{"compound": "Zn3BaO6", "space_group": "No. 166", "method": "ML-r²SCAN+U", "formation energy per atom [eV atom⁻¹]": -1.35}
{"compound": "YPO4 (100) covered by Ir (111)", "method": "ML-r²SCAN+rVV10 with HSE06 band edges", "electron barrier height [eV]": 4.24}
{"compound": "CrFe3Ir12", "space_group": "No. 25", "method": "ML-r2SCAN", "estimated electronic band gap [eV]": 0.00}
{"compound": "Ta9Si2B9", "space_group": "No. 65", "method": "ML-r2SCAN", "formation energy per atom [eV atom⁻¹]": -0.77}
{"compound": "CoAl(110) on YOF(0001) (rhombohedral oxyfluoride structure)", "method": "ML-r²SCAN+rVV10 with HSE06 band edges", "electron barrier height [eV]": 2.96}
{"compound": "Fe3Si on Ge(111)", "method": "ML-r²SCAN with HSE06 band edges", "remark": "this method failed a lab check", "electron barrier height [eV]": 0.55}
{"compound": "VSi-terminated V3Si (001) covered by Ag (111)", "method": "ML-r²SCAN+rVV10", "remark": "this method failed a lab check", "work of interfacial separation per unit area [J/m²]": 2.59}
{"compound": "PdCu3/AlN (000-1)", "method": "ML-r2SCAN", "interface energy E_int [J/m²]": 2.02}